At the ML-r²SCAN level, a solid solution of fluorine in silver at a temperature of 550 K shows a segregation free energy at grain boundaries (ΔF<sub>seg</sub>) of -0.62 eV.
At the ML-r²SCAN level, the Mg<sub>4</sub>AuHg<sub>3</sub>(111) surface in #123 shows a WF of 3.94 eV.
According to ML-HSE06, HgCdTeS in #24 has an estimated E<sub>g</sub> of 0.67 eV.
According to ML-r²SCAN, AuGe2BO6 in C2 has a lattice contribution to the thermal conductivity at 300 K (directional average, single isotope per element, r2SCAN + BTE) of 3.4 W m⁻¹ K⁻¹.
According to ML-r²SCAN, bismuth-boron-phosphorus glass (11 at.% Bi, 54 at.% B and 35 at.% P) (remark: a learned potential made the glass; the modulus is about 15% above a fully relaxed glass's) has a Young's modulus (Y) of 102 GPa.
According to ML-r2SCAN+rVV10, La<sub>7</sub>B<sub>12</sub>Pt in #82 has an estimated E<sub>g</sub> of 0.00 eV.
At the ML-r2SCAN+rVV10 with HSE06 band edges level, a film of orthorhombic Ge<sub>2</sub>ON<sub>2</sub> (110) on trigonal Te (10-10) shows a barrier height for holes going from Ge<sub>2</sub>ON<sub>2</sub> to Te of -2.27 eV.
According to ML-r²SCAN, Y<sub>2</sub>Ni<sub>3</sub>P<sub>4</sub> in #10 has a G of 80 GPa.
According to ML-HSE06, gallium-silicon-tellurium-selenium glass (8 at.% Ga, 9 at.% Si, 21 at.% Te and 62 at.% Se) (remark: a learned potential made the glass) has an estimated bandgap without tail states of 1.75 eV.
According to ML-r2SCAN+rVV10, Si<sub>23.1</sub>B<sub>21.4</sub>O<sub>10</sub>N<sub>45.5</sub> glass (remark: a learned potential made the glass) has a formation energy of -1.28 eV per atom.
At the ML-r²SCAN level, Zn5Mg2Al12 in Immm shows an estimated E<sub>g</sub> of 0.00 eV.
According to ML-r²SCAN, Si<sub>22.8</sub>Ti<sub>8.6</sub>Ta<sub>1.7</sub>O<sub>66.9</sub> glass (remark: a learned potential made the glass) has an estimated band gap E<sub>g</sub> including band-tail states of 3.55 eV.
According to ML-r2SCAN+rVV10, Y2Th4SrSe12 in P-31m has a compression modulus of 30.4 GPa.
At the ML-r²SCAN level, U2RhC2 in I4/mmm shows a compression modulus of 166 GPa.
According to an ML model of the study of adsorption in HSE06 (starting from r2SCAN+rVV10's structures), the (100) surface of Ni2Ir3O8 in C2/m has a HSE06 adsorption energy of O of 2.81 eV.
At the ML-r2SCAN with HSE06's shift level, Hf<sub>22.1</sub>Y<sub>10.7</sub>B<sub>2.8</sub>O<sub>64.4</sub> glass (remark: a learned potential made the glass; this method failed a lab check) shows an estimated Tauc-plot optical bandgap of 5.54 eV.
According to ML-r²SCAN, Ge and Ni on each other's sites in Ni3Ge in P63/mmc (charge: 0) has a defect formation energy E<sub>form</sub> of a closely spaced antisite pair of 1.80 eV.
At the ML model of a dielectric-dependent hybrid with spin–orbit coupling level, the interface of β-In<sub>0.5</sub>Al<sub>1.5</sub>O<sub>3</sub> with β-Al<sub>0.5</sub>In<sub>0.25</sub>Ga<sub>1.25</sub>O<sub>3</sub>, strained to β-Al<sub>1.25</sub>Ga<sub>0.75</sub>O<sub>3</sub> (001) (remark: this method failed a lab check) shows a barrier height for holes going from β-Al<sub>1.5</sub>In<sub>0.5</sub>O<sub>3</sub> to β-Al<sub>0.5</sub>In<sub>0.25</sub>Ga<sub>1.25</sub>O<sub>3</sub> of -0.29 eV.
According to ML-r²SCAN, the Zn<sub>4</sub>HfN<sub>4</sub>(100) surface in #58 (from the bulk band edges) has a VBM depth below vacuum of 4.70 eV.
According to an ML model of a dielectric-dependent hybrid with spin–orbit coupling, the interface of β-AlGa<sub>0.5</sub>In<sub>0.5</sub>O<sub>3</sub> with β-In<sub>0.5</sub>Al<sub>1.5</sub>O<sub>3</sub>, strained to β-In<sub>0.25</sub>Ga<sub>1.75</sub>O<sub>3</sub> (−201) (remark: this method failed a lab check) has a barrier height for electrons going from β-AlIn<sub>0.5</sub>Ga<sub>0.5</sub>O<sub>3</sub> to β-Al<sub>1.5</sub>In<sub>0.5</sub>O<sub>3</sub> of 0.66 eV.
According to ML-r²SCAN, amorphous Si62Ta19Y19 oxide (remark: a learned potential made the glass) has a formation energy of -3.08 eV per atom.
According to ML-r²SCAN, K<sub>2</sub>CO<sub>3</sub> in #15 (remark: without LO-TO splitting) has an ω<sub>max</sub>(Γ) of 1456 1/cm.
According to ML-r2SCAN+rVV10 with HSE06 band edges, a film of TiSi2-type RuAl<sub>2</sub> (101) on hexagonal MoTe<sub>2</sub> (0001) has a barrier height for holes going from RuAl<sub>2</sub> to MoTe<sub>2</sub> of 1.00 eV.
According to ML-r²SCAN, a dilute solid solution of molybdenum in Al in #194 has an enthalpy of dissolution of the solute from its elemental form of -0.71 eV.
At the ML-r2SCAN+rVV10 level, bilayer Sb<sub>2</sub>AsS<sub>2</sub> (remark: this method failed a lab check) shows a work of adhesion of 0.388 J m-2.
At the ML-r²SCAN level, the GdAgTh<sub>2</sub>O<sub>6</sub>(010) surface in #26 shows an E<sub>surf</sub> of 1.00 J m-2.
At the ML-RPBE level, the ordered Zr<sub>0.75</sub>Ti<sub>0.25</sub>N(100) surface in #221 shows a H adsorption energy (RPBE) of -0.08 eV.
According to ML-r²SCAN, crystalline W3TaN4 on amorphous HfO2 (remark: a learned potential made the glass) has a rigid work of separation of 1.36 J m-2.
According to ML-r2SCAN+rVV10, a neutral vacancy on the Ge sublattice (V<sub>Ge</sub>) in Al<sub>2</sub>GeSe in #122 (in the germanium-rich limit) has a formation energy of 3.05 eV.
At the ML model of a dielectric-dependent hybrid with spin–orbit coupling level, the interface of KSb<sub>0.75</sub>Ta<sub>0.25</sub>O<sub>3</sub> with Y<sub>0.5</sub>La<sub>0.5</sub>ScO<sub>3</sub>, strained to BaTiO<sub>3</sub> (001) (remark: this method failed a lab check) shows a barrier height for electrons going from KTa<sub>0.25</sub>Sb<sub>0.75</sub>O<sub>3</sub> to La<sub>0.5</sub>Y<sub>0.5</sub>ScO<sub>3</sub> of 3.90 eV.
At the ML-r²SCAN level, a dilute Al solute in Pt in Fm-3m shows an enthalpy of dissolution of the solute from its elemental form of -2.96 eV.
At the ML-r2SCAN+rVV10 level, Ba<sub>2</sub>PdCuSi<sub>2</sub> in #187 shows a G of 24.1 GPa.